Estimates for ideal, clean interfaces

With estimated r²SCAN+rVV10, we obtain for a cubic LuPd(110)/monoclinic Nb2O5(100) junction (remark: this method failed a lab check: work of separation) an interface separation energy of 2.27 J m⁻².

With estimated r²SCAN+rVV10, we obtain for the TaN(110) (rock salt type)–Pt(001) interface (remark: this method has passed no lab check, and failed one on pairs that react) a work of interfacial separation per unit area of 4.5 J m⁻².

With estimated r²SCAN+rVV10, we obtain for a hexagonal V2AlC(10-10)/cubic LaP(100) junction (remark: this method failed a lab check: work of separation) an interface separation energy of 1.33 J m⁻².

Calculations on I4/mmm In(101) on Fm-3m K2PtCl6(111) with estimated r²SCAN+rVV10 (remark: this method failed a lab check: work of separation) yield an interface separation energy of 0.41 J m⁻².

Calculations on the Al-terminated 312 MAX-type Ti3AlC2(0001)–Al(001) interface with estimated r²SCAN+rVV10 (remark: this method has passed no lab check, and failed one on pairs that react) yield a work of interfacial separation per unit area of 2.26 J m⁻².

Calculations on P-43m Cu3VSe4(110) on Pa-3 PtP2(100) with estimated r²SCAN+rVV10 yield an interface separation energy of 0.95 J m⁻².

Calculations on a bcc Ta(100)/orthorhombic TiSi(001) junction with estimated r²SCAN+rVV10 yield an interface separation energy of 3.98 J m⁻².

Calculations on a cubic Yb(100)/perovskite NdScO3(100) junction with estimated r²SCAN+rVV10 (remark: this method failed a lab check: work of separation) yield an interface separation energy of 1.39 J m⁻².

Calculations on I41/a CaMoO4(001) on P41212 SiO2(001) with estimated r²SCAN+rVV10 yield an interface separation energy of 2.13 J m⁻².

With estimated r²SCAN+rVV10, we obtain for a hexagonal Sc2O2S(0001)/rhombohedral Sb2Te2Se(0001) junction an interface separation energy of 0.24 J m⁻².

With estimated r²SCAN+rVV10, we obtain for a body-centered tetragonal In(110)/tetragonal PdS(100) junction (remark: this method failed a lab check: work of separation) an interface separation energy of 1.58 J m⁻².

Calculations on a CrB-type TaB(010)/orthorhombic GeSe(100) junction with estimated r²SCAN+rVV10 (remark: this method failed a lab check: work of separation) yield an interface separation energy of 2.95 J m⁻².

With estimated r²SCAN+rVV10, we obtain for P213 RhSi(100) on Fd-3m MgCu2(100) an interface separation energy of 3.35 J m⁻².

With estimated r²SCAN+rVV10, we obtain for P4/mmm TaRu(101) on Fm-3m Rb2O(110) (remark: this method failed a lab check: work of separation) an interface separation energy of 1.62 J m⁻².

With estimated r²SCAN+rVV10, we obtain for a cubic YPt3(100)/rutile IrO2(110) junction an interface separation energy of 3.33 J m⁻².

With estimated r²SCAN+rVV10, we obtain for a cubic InAs(100)/tetragonal Ba3In2O6(001) junction an interface separation energy of 0.9 J m⁻².

With estimated r²SCAN+rVV10, we obtain for Fm-3m PtSn2(111) on Cmcm SrSn(111) an interface separation energy of 1.23 J m⁻².

With estimated r²SCAN+rVV10, we obtain for a L12 Ni3Si(111)/cubic Fe(110) junction an interface separation energy of 4.5 J m⁻².

Calculations on a rhombohedral Ti2O3(01-12)/trigonal SiO2(10-10) junction with estimated r²SCAN+rVV10 (remark: this method failed a lab check: work of separation) yield an interface separation energy of 3.74 J m⁻².

Calculations on a monoclinic LuNbO4(110)/monoclinic Ag2SiS3(001) junction with estimated r²SCAN+rVV10 yield an interface separation energy of 0.68 J m⁻².

With estimated r²SCAN+rVV10, we obtain for a pyrochlore Ca2Ta2O7(110)/cubic Ge(111) junction an interface separation energy of 0.68 J m⁻².

Calculations on Cmcm LaRh(010) on P63/mmc Os(10-10) with estimated r²SCAN+rVV10 yield an interface separation energy of 3.29 J m⁻².

With estimated r²SCAN+rVV10, we obtain for I4/m Ti5Se4(110) on I4/mmm In(001) an interface separation energy of 0.85 J m⁻².

With estimated r²SCAN+rVV10, we obtain for a rhombohedral Ti5Al2C3(0001)/cubic LaB6(111) junction an interface separation energy of 3.83 J m⁻².